Surrogate-model predictions for possibly hypothetical materials (not calculations):

| Compound | Symmetry | Functional | Electron effective mass [mₑ] |
|---|---|---|---|
| Sb12MnO20 | I23 | ML-r²SCAN | 1.1 |
| SnS$_3$ | P$\bar{4}$2$_1$m, #113 | ML-r2SCAN+rVV10 | 0.4 |
| Sc$_2$GeAt$_2$ | R$\bar{3}$m, #166 | ML-r2SCAN+rVV10 | 0.5 |
| MgRb$_2$SiTe$_4$ | I$\bar{4}$2m, #121 | ML-r2SCAN+rVV10 | 0.4 |
| WPaTlO$_6$ | Imma, #74 | ML-r²SCAN | 2.0 |
| Tl$_3$Be$_4$Cs$_3$IF$_{16}$ | P$\bar{1}$, #2 | ML-r²SCAN | 7 |
| CdBeNa$_2$K$_2$Cl$_8$ | P$\bar{1}$, #2 | ML-r2SCAN+rVV10 | 0.6 |
| ThAgRbS$_3$ | Cmcm, #63 | ML-r2SCAN+rVV10 | 1.3 |
| Pb$_2$Ba$_3$S$_7$ | P2$_1$/c, #14 | ML-r2SCAN+rVV10 | 0.6 |
| Hf$_2$CsI$_9$ | P2/c, #13 | ML-r2SCAN+rVV10 | 2.3 |
| CsAuF$_4$ (cesium tetrafluoroaurate) | Immm, #71 | ML-r²SCAN | 4 |
| C$_8$H$_4$KNO$_2$ (potassium phthalimide) | P2$_1$/c, #14 | ML-r2SCAN+rVV10 | 6 |
| Cs$_4$I$_3$Br$_2$F | P1, #1 | ML-r2SCAN, without spin-orbit coupling, over all directions | 3 |
| BiY$_2$Li$_3$Se$_6$ | C2/m, #12 | ML-r²SCAN | 0.7 |
| YCuSe$_2$ | P3m1, #156 | ML-r²SCAN | 0.7 |
| KSr3IrN6 | Amm2 | ML-r²SCAN | 2.8 |
| AuW$_3$VNaRb$_2$S$_{11}$ | P$\bar{1}$, #2 | ML-r2SCAN+rVV10 | 8 |
| TlNa$_3$K$_2$Te$_3$ | Cmcm, #63 | ML-r2SCAN+rVV10 | 0.5 |
| La3Al5V2SiO19 | P3 | ML-r²SCAN | 16 |
| W7PoO24 | P1 | ML-r2SCAN+U | 0.8 |
| Cd$_2$RbFrF$_6$ | P4/mmm, #123 | ML-r²SCAN | 0.4 |
| C13H14FNO2S2Si | P-1 | ML-r2SCAN+rVV10 | 6 |
| Be$_2$HgSe$_3$ | Fdd2, #43 | ML-r2SCAN+rVV10 | 0.22 |
| RhBiO$_3$ | C2/m, #12 | ML-r²SCAN | 0.8 |